Machine-learning estimates, not calculations

a cubic YPt3 (100)/cubic Ge (111) stack was studied in estimated r2SCAN+rVV10 (remark: this method failed a lab check: work of separation), where its W_sep equals 3 J/m^2.
a hexagonal Pt2Si3 (10-10)/orthorhombic YCuS2 (100) stack was studied in estimated r2SCAN+rVV10 (remark: this method failed a lab check: work of separation), where its W_sep equals 0.9 J/m^2.
Within estimated r2SCAN+rVV10, Au(001) on WO3(−101) (monoclinic tungsten trioxide structure) (remark: this method failed a lab check: a work of adhesion's change between two substrates) is found to have a W_sep of 0.5 J/m^2.
an orthorhombic VB (010)/orthorhombic Cu2ZnSiS4 (010) stack was studied in estimated r2SCAN+rVV10 (remark: this method failed a lab check: work of separation), where its W_sep equals 2 J/m^2.